Surrogate-model predictions

When Hᵢ-Naᵢ in beta-Ga₂O₃ is calculated with ML-HSE06 hybrid DFT (remark: shallow levels aren't counted), the transition level below conduction band (+2/0) is 0.11 eV.
We ran ML-estimated HSE06 hybrid DFT on V_N-Naᵢ in β-Si₃N₄ (remark: shallow levels aren't counted) and found that its transition level above valence band (+2/0) is 1.87 eV.
We ran surrogate HSE06 hybrid DFT on Si_O-Sr_Al in α-Al₂O₃ and found that its binding energy (positive if they attract) (Si_O(+2) + Sr_Al(-1) → Si_O–Sr_Al(+1)) is 2.6 eV.
When Lu_Al-Naᵢ in wurtzite AlN is calculated with ML-estimated HSE06 hybrid DFT (remark: shallow levels aren't counted), the transition level above valence band (+1/-1) is 5.23 eV.